Estimates for ideal, clean interfaces

P63/mmc Os(10-10) on P63/mmc Mg(0001) by surrogate r²SCAN+rVV10 -> work of separation 3.55 J/m²
Fm-3m Li2Te(111) on F-43m InP(111)B by surrogate r²SCAN+rVV10 -> work of separation 0.67 J/m²
F-43m ZnSe(110) on Fm-3m NaH(100) by surrogate r²SCAN+rVV10 -> work of separation 0.49 J/m²
orthorhombic BaTiO3(100) on top of tetragonal InGaAs2(100) [zincblende (110)] by surrogate r²SCAN+rVV10 -> work of separation 0.67 J/m²
hexagonal LaGa2(10-11) on top of orthorhombic Cu2GeTe3(010) by surrogate r²SCAN+rVV10 -> work of separation 1.3 J/m²
Zn(0001)–MoSi2(001) interface by surrogate r²SCAN+rVV10 (remark: this method has passed no lab check, and failed one on pairs that react) -> work of separation 1.86 J/m²
tetragonal Ti2N(111) on top of orthorhombic CaSnO3(100) by surrogate r²SCAN+rVV10 (remark: this method failed a lab check: work of separation) -> work of separation 3.97 J/m²
cubic YH2(111) on top of orthorhombic Cu2GeTe3(101) by surrogate r²SCAN+rVV10 -> work of separation 1.28 J/m²
cubic CoSi2(111) on top of orthorhombic Ni3B(001) by surrogate r²SCAN+rVV10 -> work of separation 4.02 J/m²
orthorhombic BaPdS2(010) on top of rhombohedral KErTe2(10-11) by surrogate r²SCAN+rVV10 -> work of separation 0.45 J/m²
cubic RuAl(110) on top of monoclinic VS4(11-1) by surrogate r²SCAN+rVV10 (remark: this method failed a lab check: work of separation) -> work of separation 1.88 J/m²
cubic Co(110) on top of cubic ThRh3(100) by surrogate r²SCAN+rVV10 -> work of separation 4.29 J/m²
cubic ZnAl2S4(111) on top of rhombohedral KSmS2(0001) by surrogate r²SCAN+rVV10 -> work of separation 0.89 J/m²
F-43m BP(110) on P-4m2 CdZnTe2(100) [zincblende (110)] by surrogate r²SCAN+rVV10 -> work of separation 0.84 J/m²
cubic LaRu2(111) on top of cubic YPtSb(110) by surrogate r²SCAN+rVV10 (remark: this method failed a lab check: work of separation) -> work of separation 2.12 J/m²
P42/nmc HfO2(001) on P-3m1 MgI2(0001) by surrogate r²SCAN+rVV10 -> work of separation 0.25 J/m²
orthorhombic Nb2B3(111) on top of tetragonal TiAl(001) by surrogate r²SCAN+rVV10 -> work of separation 4.28 J/m²
hexagonal Be(0001) on top of tetragonal TiGa3(001) by surrogate r²SCAN+rVV10 -> work of separation 3.16 J/m²
Pm-3m SrTl(111) on Fd-3m SrPd2(111) by surrogate r²SCAN+rVV10 -> work of separation 1.91 J/m²
hexagonal LiPd(10-10) on top of rhombohedral KNO3(11-20) by surrogate r²SCAN+rVV10 (remark: this method failed a lab check: work of separation) -> work of separation 0.66 J/m²
cubic Li(100) on top of hexagonal Hf3Al3C5(0001) by surrogate r²SCAN+rVV10 -> work of separation 1.67 J/m²
tetragonal CuInSe2(110) on top of cubic KZnF3(110) by surrogate r²SCAN+rVV10 -> work of separation 0.76 J/m²
trigonal HfS2(0001) on top of rhombohedral GeSb2Te4(0001) by surrogate r²SCAN+rVV10 -> work of separation 0.24 J/m²
monoclinic Pt3Si(110) on top of cubic HfO2(111) by surrogate r²SCAN+rVV10 (remark: this method failed a lab check: work of separation) -> work of separation 1.03 J/m²
hexagonal V2AlC(0001) on top of tetragonal Mn3Ga(001) by surrogate r²SCAN+rVV10 -> work of separation 4.38 J/m²
monoclinic Te2O5(001) on top of cubic Mg2Si(111) by surrogate r²SCAN+rVV10 -> work of separation 1.25 J/m²
W(111) (Im-3m) on top of cubic HfN(100) by surrogate r²SCAN+rVV10 -> work of separation 3.24 J/m²
cubic Nb(110) on top of hexagonal NbGe2(10-10) by surrogate r²SCAN+rVV10 -> work of separation 3.69 J/m²
hexagonal Sm(0001) on top of tetragonal TiAl(110) by surrogate r²SCAN+rVV10 -> work of separation 2.47 J/m²
P21/m Nb2Se3(10-1) on Pm-3m MgAu(110) by surrogate r²SCAN+rVV10 -> work of separation 0.88 J/m²
monoclinic NbTe2(20-1) on top of W(111) (Pm-3n) by surrogate r²SCAN+rVV10 -> work of separation 2.46 J/m²
cubic SrF2(110) on top of cubic AgCl(100) by surrogate r²SCAN+rVV10 -> work of separation 0.62 J/m²